A fitted model's guesses.

| compound | symmetry | theory | result |
|---|---|---|---|
| Au2AsAcO7 | Cm | ML-r2SCAN and HSE06 | largest thickness coupling k2 1.38 % |
| Ca3Y3Ge8Rh8 | P4/mmm | ML-r²SCAN | Poisson ratio 0.273 |
| Y2Ni4GaGe3 | P-4m2 | ML-r²SCAN | bulk over shear modulus 2.42 |
| Ru3Ir | P-6m2 | ML-r²SCAN | magnetisation 0.037 T |